Surrogate-model predictions

A pair made of substitutional Ga on the Al site and a N interstitial defect (Ga_Al–Nᵢ) in α-Al₂O₃ was studied in ML-HSE06 hybrid DFT (remark: shallow levels aren't counted), where its transition level above valence band (-1/-3) equals 7.72 eV.